Properties predicted by machine learning for materials that may not exist (not simulated directly):

1. Au1 Co2 Rh3 (Cmmm, no. 65): ML-r²SCAN plasma frequency ωp 5.35 eV
2. Ca1 N3 Sr7 (P-3m1, no. 164): ML-r2SCAN+rVV10 plasma frequency ωp 2.29 eV
3. Nb2 Ni1 Pt9 (P4/mmm, no. 123): ML-r²SCAN plasma frequency ωp 2.46 eV
4. Hf2Rh4Ir2C (I4/mmm): ML-r²SCAN plasma frequency ωp 4.40 eV